Surrogate-model predictions

SiC, +3 state of Mn on the C site paired with a C vacancy, 4H by estimated HSE06 -> hopping barrier for long-range diffusion 5.47 eV
HfO2 [Pca21], first-neighbour pair formed by La substituting for Hf and an interstitial F atom by ML-estimated HSE06 (remark: shallow levels aren't counted) -> location of ε(0/-2) above the valence band edge 1.49 eV